Machine-learning estimates, not calculations

[estimated r2SCAN+rVV10] Ru (0001)–SiC (10−10) (4H type) interface (remark: this method failed its lab check): ideal work of separation (W_sep) = 3.6 J m⁻²
[estimated r2SCAN+rVV10] P4/mmm TiAl(101) on P6/mmm TiB2(10-11): separation work = 3.84 J m⁻²
[estimated r2SCAN+rVV10] YGe (010) [Cmcm] grown on ThNi2 (10-10) [P6/mmm]: separation work = 3.95 J m⁻²
[estimated r2SCAN+rVV10] PtS2 (0001) [P-3m1] grown on La2O3 (01-11) [P-3m1]: separation work = 0.52 J m⁻²
[estimated r2SCAN+rVV10] Fm-3m RbCl(100) on I-42d ZnGeP2(110): separation work = 0.25 J m⁻²
[estimated r2SCAN+rVV10] MoTe2 (001) [P21/m] grown on LaSeF (10-10) [P63/mmc] (remark: this method failed a lab check: work of separation): separation work = 0.2 J m⁻²
[estimated r2SCAN+rVV10] Nb (110) [Im-3m] grown on Mg2GeO4 (110) [Fd-3m] (remark: this method failed a lab check: work of separation): separation work = 2.82 J m⁻²
[estimated r2SCAN+rVV10] NbN (10-10) [P-6m2] grown on BaHfN2 (001) [P4/nmm] (remark: this method failed a lab check: work of separation): separation work = 1.14 J m⁻²
[estimated r2SCAN+rVV10] Pd3S (001) [Cmcm] grown on BaF2 (111) [Fm-3m] (remark: this method failed a lab check: work of separation): separation work = 0.55 J m⁻²
[estimated r2SCAN+rVV10] Mo5Si3 (101) [I4/mcm] grown on Li (110) [Im-3m]: separation work = 2.17 J m⁻²
[estimated r2SCAN+rVV10] Ni2Si (100) [Pnma] grown on CsPbBr3 (010) [Pnma] (remark: this method failed a lab check: work of separation): separation work = 1.15 J m⁻²
[estimated r2SCAN+rVV10] PrCd (110) [Pm-3m] grown on Pd2Si (11-21) [P-62m]: separation work = 2.59 J m⁻²
[estimated r2SCAN+rVV10] WB2 (0001) [P63/mmc] grown on Cu3Ge (001) [Pmmn]: separation work = 4 J m⁻²
[estimated r2SCAN+rVV10] Ti3AlN (100) [Pm-3m] grown on PdAs2 (110) [Pa-3]: separation work = 2.72 J m⁻²
[estimated r2SCAN+rVV10] ZrGeO4 (001) [I41/a] grown on BeSiN2 (010) [Pna21]: separation work = 3.07 J m⁻²
[estimated r2SCAN+rVV10] I4/mcm RbN3(100) on R-3 BiI3(0001): separation work = 0.22 J m⁻²
[estimated r2SCAN+rVV10] Mo (100) [Im-3m] grown on MoP (0001) [P-6m2]: separation work = 5.38 J m⁻²
[estimated r2SCAN+rVV10] Ag (111) [Fm-3m] grown on Co2AlSi2 (0001) [P-3m1]: separation work = 2.11 J m⁻²
[estimated r2SCAN+rVV10] Fd-3m MgRh2O4(110) on Pm-3m SrZrO3(110): separation work = 2.99 J m⁻²
[estimated r2SCAN+rVV10] HgIn (01-12) [R-3m] grown on OsP2 (001) [Pnnm] (remark: this method failed a lab check: work of separation): separation work = 1.83 J m⁻²
[estimated r2SCAN+rVV10] CoAl (110) [Pm-3m] grown on La2BiO2 (101) [I4/mmm]: separation work = 1.8 J m⁻²
[estimated r2SCAN+rVV10] CoAl (110)–C-terminated antiperovskite-type Ti3AlC (001) interface (remark: this method has passed no lab check, and failed one on pairs that react): ideal work of separation (W_sep) = 3.43 J m⁻²
[estimated r2SCAN+rVV10] Fd-3m LaPt2(111) on P42/mnm SnO2(101) (remark: this method failed a lab check: work of separation): separation work = 3.6 J m⁻²
[estimated r2SCAN+rVV10] NdSe (100) [Fm-3m] grown on CaSc2O4 (001) [Pnma] (remark: this method failed a lab check: work of separation): separation work = 1.1 J m⁻²